A fitted model's guesses for real and hypothetical materials

When the junction between InP1−xSbx (x = 0.0625) and In0.125Al0.875As0.25Sb0.75 on a (001) InAs substrate is calculated with ML-HSE06+SOC (remark: this method failed a lab check), the conduction-band offset (In0.125Al0.875As0.25Sb0.75 minus InP0.9375Sb0.0625) is 0.94 eV.
We ran ML-HSE06+SOC on the junction between GaAs1−xPx (x = 0.0625) and ZnS1−xTex (x = 0.3125) on a (001) Si substrate (remark: this method failed a lab check) and found that its conduction-band offset (ZnS0.6875Te0.3125 minus GaAs0.9375P0.0625) is 0.03 eV.
We ran ML-HSE06+SOC on the junction between In0.75Ga0.25As0.4375P0.5625 and In0.8125Ga0.1875As0.875Sb0.125 on a (001) InP substrate (remark: this method failed a lab check) and found that its conduction-band offset (In0.8125Ga0.1875As0.875Sb0.125 minus In0.75Ga0.25As0.4375P0.5625) is -0.28 eV.
When GaAs0.5Sb0.5/Hg0.1875Zn0.6875Mg0.125Se on GaAs(001) is calculated with ML-HSE06+SOC (remark: this method failed a lab check), the conduction-band offset (Hg0.1875Zn0.6875Mg0.125Se minus GaAs0.5Sb0.5) is -0.44 eV.
When the junction between indium antimonide and In0.1875Al0.3125Ga0.5As on a (001) GaSb substrate is calculated with ML-HSE06+SOC (remark: this method failed a lab check), the conduction-band offset (In0.1875Al0.3125Ga0.5As minus InSb) is -0.30 eV.
When Al0.75Ga0.25As/Ge on GaP(001) is calculated with ML-HSE06+SOC (remark: this method failed a lab check), the conduction-band offset (Ge minus Al0.75Ga0.25As) is 0.16 eV.
When the junction between cadmium selenide and Si1−xGex (x = 0.6875) on a (001) Ge substrate is calculated with ML-HSE06+SOC (remark: this method failed a lab check), the conduction-band offset (Si0.3125Ge0.6875 minus CdSe) is 0.49 eV.
We ran ML-HSE06+SOC on Zn0.1875Cd0.8125Se/In0.875Al0.125P on GaSb(001) (remark: this method failed a lab check) and found that its conduction-band offset (In0.875Al0.125P minus Zn0.1875Cd0.8125Se) is 0.25 eV.